Estimates only: a machine-learned model predicted what each named method would give, and no value below is a calculation or measurement. Some random noise has been added.

Evaluating the pair binding energy (neutral charge states, negative if unbound) for one Zr atom in place of a host Ge atom as a nearest neighbour of substitutional Y on the Si site in SiGe (F-43m) with ML-predicted HSE06 gives 2.8 eV.
The pair binding energy (neutral charge states, negative if unbound) obtained with ML-predicted HSE06 for a pair of adjacent defects in silicon comprising a single Ti interstitial and S substituting for Si is about 1.2 eV.
For the pair stabilization energy (energy saved by combining two neutral defects into a neutral complex) for a complex of the Sb-on-Ge substitution and a single Na atom replacing Si at nearest-neighbour separation in SiGe, the ML-predicted HSE06 value is 1.84 eV.
If ML-predicted HSE06 is used for the nearest-neighbour configuration of an interstitial Sc atom and Se occupying one Si site in SiGe, the resulting binding energy (energy released when two neutral defects form a neutral pair) is 1.3 eV.
Property: overall cluster binding energy (all species neutral, positive when more stable than the fully separated parts); system: a cluster of two B and two Zn substituted next to a vacancy in silicon; ML-predicted HSE06 value: 4.6 eV.
Going by ML-predicted HSE06, the incremental binding energy (separate cluster and interstitial minus the combined complex, all neutral) for the defect in silicon made by adding the Zr_i defect to the vacancy-centred Ga2V cluster should be 2.3 eV.
Within the ML-predicted HSE06 approximation, the interstitial-to-cluster binding energy for the complex formed when the Au interstitial joins a vacancy whose nearest neighbours include two P in Ge (remark: all defects neutral) takes the value about 4.29 eV.
The ML-predicted HSE06 prediction for the trap binding energy (last interstitial only, all species neutral, positive if trapped) of the complex formed when interstitial Hf joins the vacancy-centred Mg3V cluster in germanium is 2.5 eV.
We report the ML-predicted HSE06 interstitial trapping energy (energy before capture minus energy after, neutral charge states throughout) for Li at an interstitial site trapped by the vacancy-dopant cluster S3V in silicon as about 1.7 eV.
Turning to a complex of B at an interstitial site and an interstitial Mo atom at nearest-neighbour separation in silicon, the ML-predicted HSE06 pairing energy (isolated neutral defects minus neutral pair, positive if bound) amounts to 2.2 eV.
The ML-predicted HSE06 number for the interstitial detachment energy (cost of moving the added interstitial far from the cluster, all species neutral) of the defect in germanium made by adding the Zn_i defect to the As3V complex is 4.04 eV.
We report the ML-predicted HSE06 binding energy (neutral pair relative to its separate neutral parts, positive if bound) for a defect pair in Ge (Fd-3m) with Ti on the Ge sublattice next to an interstitial Pd atom as 1.1 eV.
Property: complex binding energy (sum of the two neutral formation energies minus that of the neutral pair); system: a single La atom replacing Ge next to a single Hf interstitial in SiGe, ordered as zinc blende (the real alloy is random); ML-predicted HSE06 value: 2.4 eV.
As for one C atom in an interstitial position trapped by the vacancy-centred Al2V cluster in Ge (Fd-3m), the trap binding energy (last interstitial only, all species neutral, positive if trapped) with ML-predicted HSE06 comes out at 5.6 eV.
